Estimated by a model fitted to DFT

crystal, space group, case, method, result
silicon, -, one Se atom in place of a host Si atom and the Cu_i defect on neighbouring sites, estimated HSE06, pair binding energy at total charge 0 0.78 eV
InGaZnO4, P2/m, "Ag_Zn-Hf_In complex, an ordered alloy", ML-HSE06, pair binding energy (Ag_Zn(0) + Hf_In(+1) → Ag_Zn–Hf_In(+1)) 0.16 eV
wurtzite AlN, P63mc, substitutional S on the N sublattice beside Al at a N site, surrogate HSE06, binding energy of the neutral pair 1.96 eV
bixbyite In2O3, -, K_i defect as a nearest neighbour of the N-on-O substitution, ML-HSE06, binding energy of the pair in charge state +3 -0.53 eV
monoclinic ZrO2, -, nearest-neighbor pair of a nitrogen interstitial and aluminum at a zirconium site, estimated HSE06, fixed-charge binding energy for Al_Zr(-1) + N_i(+3) → Al_Zr–N_i(+2) 2.54 eV
zinc-blende SiGe, -, "substitutional gold on the silicon sublattice next to a boron atom occupying a germanium site, an ordered alloy", surrogate HSE06, E_B (neutral) 0.19 eV
wurtzite ZnO, -, nearest-neighbour configuration of one Y atom in place of a host Zn atom and the Ni_Zn substitutional defect, ML-estimated HSE06, binding energy associated with Ni_Zn(0) + Y_Zn(+1) → Ni_Zn–Y_Zn(+1) 0.01 eV
HfZrO4, Pc, "vacant Hf site and a single N atom replacing O side by side, an ordered alloy", ML-HSE06, neutral binding energy 4.79 eV